Estimates, from a fitted model

For each compound: ML-estimated formation enthalpy [eV/at.]; ML-estimated volume per atom [Å^3]
SrAs$_2$: -0.8 25.9
AgPrCl$_4$: -2.0 25.2
LaN0.752O0.188 (Fm-3m): -2.0 18.14
NdNaRb$_2$Br$_6$ (Fm$\bar{3}$m): -2.1 36.1
Cu2Ge: -0.03 13.33
HoI$_2$: -1.5 35.7
MgRuF6: -2.7 12.71
AsCuCo$_3$: -0.11 12.29
Ta3Mn3Sn7: -0.10 19.08
As$_3$Sn (Pm$\bar{3}$n): -0.03 23.2
Zn3W2: 0.06 14.84
AlEu: -0.41 27.9
PF$_4$: -2.5 15.23
Ag2Se0.93S0.07: -0.12 20.3
rubidium zirconate: -2.8 19.69
Ni$_{12}$Ca$_3$Si: -0.27 13.89